1. Ni(001)/paratellurite-structured TeO2(100): ML-r²SCAN+rVV10 with HSE06 band edges electron barrier 2.1 eV
2. Pb(001)/olivine-structured Mg2SiO4(100): ML-r²SCAN+rVV10 with HSE06 band edges electron barrier 3.6 eV